Estimates, from a fitted model

# ML-estimated band gap [eV]; ML-estimated Debye temperature θ_D [kelvins]; ML-estimated atomic volume [Å³]
Fe₂I₃, 3.5, 132, 31
AlGd0.98O3Pr0.02, 7.1, 598, 10.4
KSbSe₂O₈, 4.0, 263, 15.5
Na₃Sb₂I₉ [P3̄m1, #164], 2.0, 124, 40
GaMnY₃S₇, 2.2, 320, 21
Ba₃As₆N₈O₆, 3.8, 335, 15.7
Ge₀.₇Pt₀.₃O₂, 2.7, 565, 9.9
Dy3La(TeO)3 [P-1], 1.5, 228, 23